Approximate values from a learned model for known or invented materials.

a-Al$_2$O$_3$/largely disordered LaHf interface | ML-r²SCAN (remark: a learned potential made the glass; this method failed a lab check) | Φ$_m$,eff: 3.29 eV
a-HfSiO$_4$/crystalline NbZrN$_2$ interface, with 7 interfacial O atoms per nm² | ML-r²SCAN (remark: a learned potential made the glass; this method failed a lab check) | Φ$_m$,eff: 4.97 eV